# Values estimated by a neural network (not first-principles results)

[ML-r2SCAN and r2SCAN+rVV10] C4H8Cl3NO (Cc): ε_s = 3.98
[ML-r2SCAN meta-GGA] Cd7InP16 (P1), temperature: 300: mean κ_lat at 300 K with no phonon–isotope scattering (r2SCAN phonon BTE) = 3.8 W/m-K
[ML-HSE06 hybrid DFT] CuHPO4 (R-3), (4-3-11) surface, from the bulk band edges: ionization potential = 9.05 eV
[ML-r2SCAN+rVV10 with HSE06 band edges] orthorhombic tantalum(V) nitride (001)/palmierite-type strontium orthovanadate (01-12) heterojunction, coincidence cell 2: valence band offset (Ta3N5 relative to Sr3V2O8) = 2.63 eV
[ML-r2SCAN with HSE06's shift] amorphous Hf0.45Y0.25Ge0.18Ta0.12O1.94 (remark: a learned potential made the glass; this method failed a lab check): estimated Tauc gap = 5.18 eV
[ML-r2SCAN+rVV10] Pnnm OsP2(101) on Fm-3m TmN(100) (remark: this method failed a lab check): work of separation (WoS) = 1.70 J/m2
[ML-r2SCAN+rVV10] monoclinic ScAl3N4(010) [wurtzite (11-20)] on a hexagonal perovskite Ba5Nb4O15(0001) substrate (remark: this method failed a lab check): work of separation (WoS) = 0.99 J/m2
[ML-r2SCAN meta-GGA] Mn6Ge2CN (P4/mmm): ΔH_f = -0.24 eV per atom